## tetragonal Ba6MgMn2WO14 (P4, #75), neutral O vacancy (VO), O-rich
ML-r²SCAN+U results
formation energy: 2.58 eV

## orthorhombic Sr3Rh2S7 (Ccce, #68), neutral S vacancy (VS), S-rich
ML-r²SCAN results
formation energy: 0.63 eV